Machine-learned estimates follow: all values approximate what the named method would give, and none is a calculation or measurement. Some random noise has been added.

We report the ML-estimated HSE complex binding energy (neutral pair from neutral constituents, positive means attraction) for a carbon interstitial next to titanium replacing lanthanum in rhombohedral lanthanum aluminate as 5.50 eV.
Property: interface segregation energy; system: Nb3Ge on Si(111) with Mg on a host lattice site at the interface (remark: an idealized interface); ML-estimated r²SCAN value: about -3.8 eV.
Estimated relaxed separation energy per unit area for Nb(110) deposited over C at 3/4 monolayer coverage on tetragonal zirconia-structured ZrO2(101) (remark: this method failed a lab check: a work of adhesion's change between two substrates) (ML-estimated r2SCAN+rVV10): 1.0 J/m².
When Bi_O–Co_Zn in wurtzite ZnO (P6₃mc, No. 186) is treated with ML-estimated HSE, the complex binding energy (isolated defects minus complex) for neutral pair from neutral constituents is about 2.5 eV.
Turning to a nearest-neighbor Sc(i)–W(Ti) pair in tetragonal SrTiO3 (I4/mcm), the ML-estimated HSE binding energy (positive if they attract) (between neutral defects) amounts to 1.4 eV.
